Surrogate-model predictions

bixbyite In2O3, Ca–Sn complex (Ca(In)–Sn(In))
functional: ML-estimated DFT-HSE06
remark: shallow levels aren't counted
donor level (0/+1) above Ev: 0.36 eV

alpha-Al2O3 (R-3c, no. 167), Y–Cr complex (Y(Al)–Cr(i))
functional: surrogate DFT-HSE06
remark: shallow levels aren't counted
double donor level (+1/+2) above Ev: 3.48 eV

4H-SiC (P63mc), B on Si's site next to Te on Si's site
functional: estimated DFT-HSE06
remark: shallow levels aren't counted
acceptor level (−1/0) above Ev: 2.68 eV

rutile SnO2 (P42/mnm), C on O's site next to a vacancy of O
functional: ML-DFT-HSE06
remark: shallow levels aren't counted
transition level (+4/+6) above Ev: 0.98 eV